# Learned estimates of DFT results for materials that may not exist (not simulated directly)

ML-r2SCAN meta-GGA run on Sc2Rh5AlB2(101) surface [No. 123] finished: work function φ = 3.8 eV